Surrogate-model predictions

Calculations on Cl_C-Hf_C in 4H-SiC with surrogate HSE06 (remark: shallow levels aren't counted) yield an ε(0/-1) − E_v of 2.8 eV.

With surrogate HSE06, we obtain for Cd on Al's site next to Zn on Al's site in theta-Al2O3 (space group C2/m) (remark: shallow levels aren't counted) an ε(0/-1) − E_v of 1.02 eV.

Calculations on Be_Hf-W_Hf in o-HfO2 (space group Pca21) with surrogate HSE06 yield a binding energy E_b for neutral defects (> 0 is attractive) of 4.97 eV.

Calculations on Se_O-Be_i in baddeleyite (ZrO2) with ML-estimated HSE06 (remark: shallow levels aren't counted) yield an ε(+2/0) − E_v of 4.22 eV.

With ML-predicted HSE06, we obtain for Co_i-Cu_i in Si a binding energy E_b for Co_i^{+1} + Cu_i^{+1} ⇌ (Co_i-Cu_i)^{+2} (> 0 is attractive) of -0.18 eV.